A machine-learned model estimated all of the following values to approximate the stated functional; they are not calculations or measurements. Some random noise has been added.

For the pair binding energy for neutral pair from neutral constituents (positive means attraction) for a missing magnesium atom next to cadmium at the magnesium position in B1 MgO, the ML-predicted DFT-HSE06 value is 0.3 eV.
The ML-predicted r2SCAN+rVV10 prediction for the relaxed interfacial work of separation of tungsten(110) on lanthanum oxyorthosilicate ($\bar{1}$01) with an amount of Ti equivalent to 0.29 ML trapped beneath the film (remark: this method failed a lab check: a work of adhesion's change between two substrates) is 1.47 J m-2.
For the binding energy for neutral defects (positive = bound) for Sb incorporated on the Ge sublattice neighboring the Ru interstitial in zinc blende SiGe (F-43m, #216, long-range-ordered alloy), the ML-predicted DFT-HSE06 value is 0.58 eV.
Using ML-predicted DFT-r2SCAN, we find that the relaxed work of separation for a film of cobalt(0001) on yttrium orthosilicate ($\bar{1}$11) with O at 0.12 monolayer coverage at the interface (remark: not checked against measurements) is 1.2 J m-2.
In the case of gold(001) in contact with calcium tungstate (001) across an interface containing 3.7 atoms/nm² of S (remark: not checked against measurements), the relaxed interfacial work of separation from ML-predicted DFT-r2SCAN is 0.0 J m-2.
Our ML-predicted DFT-HSE06 estimate of the binding energy for neutral pair from neutral constituents (energy cost of separating the pair) for the Ta$_{\mathrm{i}}$–V$_{\mathrm{Mo}}$ pair in molybdenite (MoS$_{2}$) (P6$_{3}$/mmc) is 6.7 eV.
According to ML-predicted DFT-r2SCAN, the relaxed separation work for ruthenium(0001)/lanthanum aluminate (10$\bar{1}$4) with 7.4 C atoms per square nanometre between film and substrate (remark: not checked against measurements) equals 1.1 J m-2.
